Crystal & Space group & System & Theory & Remark & Defect formation energy at mid-gap under the most favorable growth conditions [eV] \\
\hline
GaAlSb2 & R3m & Be on Ga's site & an ML model of the study of a defect (r2SCAN, against HSE06's band edges) & further charges may be stable & 0.07 \\